hexagonal GaS (space group P6_3/mmc), H interstitial
functional: ML-r2SCAN+rVV10, against HSE06's band edges
distance of the deepest charge transition level from the closer band edge: 1.08 eV

tetragonal AgAu2TaSe4 (space group P-42m), Cl interstitial
functional: ML-r2SCAN+rVV10, against HSE06's band edges
distance of the deepest charge transition level from the closer band edge: 0.439 eV

orthorhombic Si2C (space group Cmcm), Co interstitial
functional: ML-r2SCAN+rVV10, against HSE06's band edges
distance of the deepest charge transition level from the closer band edge: 0.329 eV

Pb3CdBr8 (space group P63mc), In on Pb's site
functional: ML-r2SCAN+rVV10, against HSE06's band edges
distance of the deepest charge transition level from the closer band edge: 1.65 eV

monoclinic PbHfBr6 (space group C2/c), Ir interstitial
functional: ML-r2SCAN+rVV10, against HSE06's band edges
distance of the deepest charge transition level from the closer band edge: 1.71 eV

monoclinic MgZn2Te3 (space group Cc), H interstitial
functional: ML-r2SCAN+rVV10, against HSE06's band edges
distance of the deepest charge transition level from the closer band edge: 1.07 eV

tetragonal ordered MgTe0.25S0.75 (space group I-42m), Mg-site Sr
functional: ML-r2SCAN+rVV10, against HSE06's band edges
distance of the deepest charge transition level from the closer band edge: 0.59 eV

orthorhombic ordered Sb2Se1.5S1.5 (space group Pmc2_1), Sb-site Ni
functional: ML-r2SCAN+rVV10, against HSE06's band edges
distance of the deepest charge transition level from the closer band edge: 0.57 eV